ML estimates for known or invented materials.

C₁₅H₁₆N₂O₂ [P1̄] by ML-r²SCAN+SOC → r2SCAN-calculated gap including spin-orbit effects 2.71 eV
GaH₁₅C₄N₂O₁₂ [P1̄] by ML-r²SCAN+SOC → r2SCAN-calculated gap including spin-orbit effects 4.38 eV
NaMgTaO₄ [P6₃] by ML-r²SCAN+SOC → r2SCAN-calculated gap including spin-orbit effects 4.82 eV
BaYZr₂ScTi₇O₂₂ [Pmm2] by ML-r²SCAN+SOC → r2SCAN-calculated gap including spin-orbit effects 3.02 eV
K₂WO₂S₂ [C2/c] by ML-r²SCAN+SOC → r2SCAN-calculated gap including spin-orbit effects 2.84 eV
TlAtCl₄ [I4/mcm] by ML-r²SCAN+SOC → r2SCAN-calculated gap including spin-orbit effects 1.72 eV
C₉H₁₉FN₂O₂Mo₂Si [Pc] by ML-r²SCAN+SOC → r2SCAN-calculated gap including spin-orbit effects 2.28 eV
Rb₂CdC₄N₆ [Fd3̄m] by ML-r²SCAN+SOC → r2SCAN-calculated gap including spin-orbit effects 4.90 eV
Rb₂PdCl₂Br₄ [I4/mmm] by ML-r²SCAN+SOC → r2SCAN-calculated gap including spin-orbit effects 0.69 eV
NaMgSiF₇ [Imma] by ML-r²SCAN+SOC → r2SCAN-calculated gap including spin-orbit effects 7.98 eV
KV3O8 [P21/m] by ML-r²SCAN+SOC → r2SCAN-calculated gap including spin-orbit effects 2.21 eV
C₂₃H₁₆Se [P1̄] by ML-r²SCAN+SOC → r2SCAN-calculated gap including spin-orbit effects 2.69 eV